Neural-network predictions for materials that may not exist.

According to ML-r2SCAN+rVV10, Cr1 O48 Ti23 in No. 8 has an E_form of -3.31 eV/atom.
At the ML-DFT (r2SCAN) level, Li2 P1 Rb1 in No. 59 shows an ε(0) of 10.2.
According to ML-DD-RSH-CAM, W on Ta's site in TbTaO4 in C2/c (remark: further charges may be stable; 4f levels left out) has a (0/1+) donor level above the valence band of 4.24 eV.
At the ML-r2SCAN+rVV10 with HSE06 band edges level, orthorhombic Ca₃VN₃ (010) on a cubic Si (100) substrate shows a valence band discontinuity ΔE_v (positive if higher in Ca₃VN₃) of -0.65 eV.
At the ML-hybrid DFT (HSE06) level, a Cl_O center in O9 Se2 V2 in No. 14 (remark: further charges may be stable) shows a (0/1+) donor level above the valence band of 2.20 eV.
At the ML-HSE06+SOC level, Si0.6875Ge0.21875Sn0.09375/Si0.875Sn0.125 on Ge(110) (remark: this method failed a lab check) shows a valence band discontinuity ΔE_v (positive if higher in Si₀.₆₈₇₅Ge₀.₂₁₈₇₅Sn₀.₀₉₃₇₅) of 0.05 eV.
According to ML-r2SCAN+rVV10, a-Hf₀.₆₉Al₀.₂₁Li₀.₁OxNy (N/(N+O) = 0.68) (remark: a learned potential made the glass) has a formation energy of -2.20 eV/atom.
At the ML-DFT (r2SCAN) level, Hf1 K2 O3 in No. 15 (remark: without LO-TO splitting) shows a highest-frequency Γ mode without LO–TO splitting of 750 cm⁻¹.